At the ML-r2SCAN level, scandium boride (Sc3B4) (No. 71) shows a mean linear thermal expansion at 300 K of 7.2 ppm/K.